Q: What does ML-r²SCAN give for AlPtPdY (P3̄m1, #164)?
A: The elastic shear modulus is 43.7 GPa.